Estimates for ideal, clean interfaces

Q: What does ML-estimated r2SCAN+rVV10 give for tetragonal Nb$_5$Te$_4$(100)/tetragonal ZnGeP$_2$(100) (remark: this method failed a lab check: work of separation)?
A: The ideal work of separation is 0.84 J m⁻².

Q: What does ML-estimated r2SCAN+rVV10 give for Fm-3m K2Te(110) on P-3m1 Sm2O2S(0001)?
A: The ideal work of separation is 0.29 J m⁻².